Surrogate-model predictions for known or invented materials (not calculations).

Compound & Method & Result \\
\hline
monolayer MoSi$_{2}$N$_{4}$/Fe(110) & ML-r²SCAN+rVV10 & work per unit area to rigidly separate the interface 0.4 J/m^2 \\
Co(0001) bonded to α-cristobalite-structured SiO$_{2}$(001) & ML-r²SCAN+rVV10 with HSE06 band edges & n-SBH 3.4 eV \\